Machine-learning estimates, not calculations

4H-SiC (P63mc), N interstitial directly beside the F_i defect by ML-predicted HSE06 -> binding energy (Fermi level at the valence band's top) 1.58 eV